# Properties predicted by machine learning for materials that may not exist

Within ML-r²SCAN, orthorhombic Mg3Sc4Zn2In [Fdd2, #43] is found to have an unscreened plasma frequency of 2.52 eV. monoclinic Ca2Rh3Al9 [C2/c, #15] was studied in ML-r²SCAN, where its unscreened plasma frequency equals 3.05 eV. Within ML-r²SCAN, from the Fermi surface, tetragonal In2Ga6MoIr3 [I4/mmm, #139] is found to have a ⟨ħω_p⟩ of 3.53 eV. Within ML-r²SCAN, trigonal Ca2MnPt3 [P3m1, #156] is found to have an unscreened plasma frequency of 3.19 eV. monoclinic Zr2TiMn3Nb5Co2 [P2_1/c, #14] was studied in ML-r²SCAN, where its unscreened plasma frequency equals 2.11 eV. tetragonal BaHo6In3Cu9Sn8 [I4mm, #107] was studied in ML-r²SCAN, where its unscreened plasma frequency equals 2.92 eV. monoclinic Si2Te [P2/c, #13] was studied in ML-r²SCAN, from the Fermi surface, where its ⟨ħω_p⟩ equals 1.51 eV. monoclinic La2GeSb4RuPt2 [C2/m, #12] was studied in ML-r²SCAN, where its unscreened plasma frequency equals 2.97 eV. Within ML-r²SCAN, tetragonal Ca2Pt4GaAs3 [P-4m2, #115] is found to have an unscreened plasma frequency of 4.28 eV. rhombohedral Ce3Zr3TaN8 [R-3m, #166] was studied in ML-r²SCAN, where its unscreened plasma frequency equals 3.01 eV. Within ML-r²SCAN, tetragonal TaFe2Pt [I-4m2, #119] is found to have an unscreened plasma frequency of 4.35 eV. monoclinic Y24Mg6Ga2Ge [C2/m, #12] was studied in ML-r²SCAN, where its unscreened plasma frequency equals 1.26 eV. Within ML-r²SCAN, monoclinic La3Al2Si4 [C2/m, #12] is found to have an unscreened plasma frequency of 3.48 eV. Within ML-r²SCAN, Y2CuGa2 [P4/mbm] is found to have an unscreened plasma frequency of 3.44 eV. Within ML-r²SCAN, tetragonal ordered CaAg2Ga0.5Al1.5 [P-4m2, #115] is found to have an unscreened plasma frequency of 5.84 eV. Pt5Mo6 [Immm] was studied in ML-r²SCAN, where its unscreened plasma frequency equals 4.22 eV. trigonal Sr14CaAu [P3, #143] was studied in ML-r²SCAN, where its unscreened plasma frequency equals 1.66 eV. tetragonal ZrWIr2 [P4/mmm, #123] was studied in ML-r²SCAN, where its unscreened plasma frequency equals 6.76 eV. Within ML-r²SCAN+rVV10, monoclinic Pd2CrSe6 [C2/m, #12] is found to have an unscreened plasma frequency of 2.34 eV. tetragonal ZrRuAu2 [P4/mmm, #123] was studied in ML-r²SCAN, where its unscreened plasma frequency equals 2.60 eV. Within ML-r²SCAN, hexagonal Y3Au7Sn3 [P6_3/m, #176] is found to have an unscreened plasma frequency of 3.19 eV. Within ML-r²SCAN, Zr3PdAu2Mn3 [P-62m] is found to have an unscreened plasma frequency of 2.41 eV. Within ML-r²SCAN, CaMg3Nb5 [P4mm] is found to have an unscreened plasma frequency of 3.61 eV. Within ML-r²SCAN, triclinic LaIr6Ge3Si [P-1, #2] is found to have an unscreened plasma frequency of 2.68 eV.